Neural-network predictions for materials that may not exist (not calculations).

When monoclinic Cu$_{2}$O$_{12}$Ti$_{3}$V$_{2}$ [C2] is calculated with ML-HSE06, the high-frequency dielectric constant ε$_{∞}$ is 5.18.